ML-r2SCAN+rVV10 shifted to the HSE06 gap predicts that monoclinic Zn$_{13}$H$_{12}$Cl$_{2}$O$_{5}$ (P2$_{1}$) has a long-wavelength limit of the optical refractive index n$_{∞}$ of 2.0.

ML-DFT (r2SCAN) predicts that tetragonal Pd$_{8}$CuAg$_{5}$Zn$_{2}$ (P4/mmm) has an atomization energy per atom of 3.6 eV per atom.

ML-r2SCAN+rVV10 shifted to the HSE06 gap gives orthorhombic CuP$_{4}$S$_{3}$Br (Cmce) an estimated E$_{onset}$ − E$_{g}$ of 0.21 eV.

ML-r2SCAN+rVV10 predicts that tetragonal AgInSiSe$_{4}$ (I$\bar{4}$) (300 K) has a median phonon mean free path for heat conduction of 60 nm.

ML-r2SCAN+U predicts that the (001) surface plane of tetragonal K$_{2}$NiP$_{2}$O$_{7}$ (P$\bar{4}$2$_{1}$m) has an estimated surface gap of 3.5 eV.

ML-DFT (r2SCAN) predicts that monoclinic Ca$_{2}$NiSn$_{2}$ (C2/m) has a product of bulk resistivity and mean free path (ρ$_{0λ}$) along the optimal axis of 14 ×10⁻¹⁶ Ω m².

ML-hybrid DFT (HSE06) predicts that monoclinic Rb$_{4}$WS$_{5}$ (P2$_{1}$) has an estimated smallest direct band-gap energy E$_{g}$,dir of 2.1 eV.

ML-r2SCAN+rVV10 predicts that monoclinic SnGeSiS$_{6}$ (P2$_{1}$/c) has a net spin moment of 0.00 μ_B/atom.

ML-r2SCAN+rVV10 shifted to the HSE06 gap predicts that tetragonal C$_{4}$H$_{6}$CdN$_{3}$ (I4cm) has a long-wavelength limit of the optical refractive index n$_{∞}$ of 1.7.

ML-DFT (r2SCAN) gives orthorhombic Ca$_{12}$Th$_{3}$CN$_{16}$ (Pmmn) an average volume per atom of 16 A^3/atom.

ML-DFT (r2SCAN) gives trigonal BaCdAsH (P3m1) an energy separation ΔE to the next valence band of 0.00 eV.

ML-DFT (r2SCAN) gives tetragonal CoMnOSe (P4/nmm) a bulk modulus of 41 GPa.